Surrogate-model predictions

crystal & symmetry & case & method & remark & result \\
\hline
α-quartz GeO2 & P3121 & one Cl atom in place of a host O atom and Al substituting for Ge on neighbouring sites & estimated HSE06 & shallow levels aren't counted & transition level above valence band (+2/+1) 0.09 eV \\
elemental silicon & - & vanadium at an interstitial site next to carbon at an interstitial site & estimated DFT-HSE06 & shallow levels aren't counted & (0/1+) charge transition level above the VBM 0.77 eV \\
β-Ga2O3 & - & interstitial Ni and one F atom in place of a host O atom on neighbouring sites & ML-predicted HSE06 & shallow levels aren't counted & transition level above valence band (+3/+2) 2.03 eV \\
4H-SiC & - & In on the Si site paired with substitutional Mo on the C sublattice & ML-HSE06 & shallow levels aren't counted & transition level above valence band (0/-1) 2.7 eV \\
hafnon, HfSiO4 & - & nearest-neighbour configuration of substitutional Ti on the Si site and Ga at a site normally held by Hf & ML-predicted HSE06 & shallow levels aren't counted & energy of the -3/-4 transition above the valence band top 6.94 eV \\
germanium & - & Be interstitial as a nearest neighbour of Cl on the Ge sublattice & estimated HSE06 & shallow levels aren't counted & transition level for +3/+1 relative to the VBM 0.05 eV \\
monoclinic HfO2 & P21/c & nearest-neighbor pair of potassium at a hafnium site and a fluorine atom occupying an oxygen site & surrogate HSE06 & shallow levels aren't counted & ε(+1/0) referenced to the valence band edge 0.84 eV \\
fluorite CeO2 & - & cerium vacancy next to interstitial hydrogen & ML-HSE06 & shallow levels aren't counted & E(+1/0) − E_VBM 1.07 eV \\
zinc-blende GaP & - & Te replacing a P atom paired with Zr in place of one Ga atom & estimated HSE06 & shallow levels aren't counted & transition level above valence band (+2/+1) 1.26 eV \\
wurtzite AlN & P63mc & S_N substitution paired with Sn in place of one Al atom & ML-HSE06 & shallow levels aren't counted & location of ε(0/-1) above the valence band edge 5.41 eV \\
beta-Si3N4 & - & O atom at an interstitial site beside substitutional In on the Si sublattice & ML-HSE06 & shallow levels aren't counted & (0/-1) level measured from the valence band maximum 0.92 eV \\
rock-salt MgO & - & Lu on Mg's site next to interstitial Cu & ML-predicted HSE06 & shallow levels aren't counted & (+2/0) level measured from the valence band maximum 5.13 eV \\
α-Al2O3 & - & interstitial Cu atom as a nearest neighbour of Cl occupying one O site & ML-HSE06 & shallow levels aren't counted & 0/-2 ionization level above the VBM 8 eV \\
Hf0.5Zr0.5O2 in hafnia's polar orthorhombic form, with Hf and Zr in alternate (001) planes & - & La_Zr-Li_Zr complex & surrogate HSE06 & shallow levels aren't counted & thermodynamic charge transition level (-2/-4) from the valence band 2.05 eV \\
fluorite CaF2 & - & As on Ca's site next to C on Ca's site & ML-HSE06 & shallow levels aren't counted & energy of the +3/+1 transition above the valence band top 4.39 eV \\
rhombohedral LaAlO3 & - & Sn substituting for Al next to a vacancy on the O site & estimated HSE06 & shallow levels aren't counted & transition level above valence band (+3/+1) 2.84 eV \\
tetragonal SrTiO3 & - & Ga on Sr's site next to P on Sr's site & surrogate HSE06 & shallow levels aren't counted & (+4/+2) level measured from the valence band maximum 1.89 eV \\
bixbyite Sc2O3 & - & substitutional P on the Sc sublattice next to Ta in place of one Sc atom & ML-HSE06 & shallow levels aren't counted & (-3/-4) level measured from the valence band maximum 5.58 eV \\
2H-WSe2 & - & I_Se substitutional defect and substitutional Mg on the W site side by side & ML-HSE06 & shallow levels aren't counted & thermodynamic charge transition level (+1/0) from the valence band 0.08 eV \\
zinc-blende GaSb & - & nearest-neighbor pair of Te substituting for Sb and Cu on the Ga site & ML-estimated HSE06 & shallow levels aren't counted & transition level above valence band (0/-1) 0.06 eV \\
monoclinic ZrO2 & - & complex of a S_O substitution and Y on the Zr site & surrogate HSE06 & shallow levels aren't counted & E(+5/+3) − E_VBM 1.18 eV \\
α-SnO & P4/nmm & Hf_Sn-Te_O complex & ML-predicted HSE06 & shallow levels aren't counted & E(+1/0) − E_VBM 0.15 eV \\
wurtzite ZnO & - & Sc_Zn substitutional defect and a vacancy on the Zn sublattice on neighbouring sites & ML-HSE06 & shallow levels aren't counted & (0/-1) level measured from the valence band maximum 0.69 eV \\
ZB InP & - & nearest-neighbor pair of interstitial Na and substitutional As on the In sublattice & surrogate HSE06 & shallow levels aren't counted & thermodynamic charge transition level (+3/+2) from the valence band 0.2 eV \\